cubic BP(110) deposited on hexagonal Si3N4(0001); ML-r2SCAN+rVV10 (remark: this method failed a lab check); work of separation: 2.53 J/m^2
BeSi3YZr3 (P3m1); ML-r2SCAN meta-GGA; compression modulus: 123 GPa
glassy SiYOxNy (Si:Y = 83:17, O:N = 61:39); ML-HSE06 hybrid DFT (remark: a learned potential made the glass); estimated bandgap energy with band tails included: 4.48 eV
FeNiTi2 (Fm-3m), neutral Ni monovacancy, Ni-rich chemical potentials; ML-r2SCAN meta-GGA; E_form: 1.60 eV
PtSbZr6 (Pm-3); ML-DFT (PBEsol); shear modulus: 52 GPa
tetragonal Mo5Si3(110)/cubic BP(110) contact; ML-r2SCAN+rVV10 with HSE06 band edges (remark: this method failed a lab check); barrier height Φ_Bn: 1.20 eV
BeO4Rh2 (Fd-3m); ML-DFT (PBEsol); estimated band gap E_g: 1.09 eV
NH4LuP2O7 (P21/c); ML-r2SCAN meta-GGA; electron band mass: 0.51 m0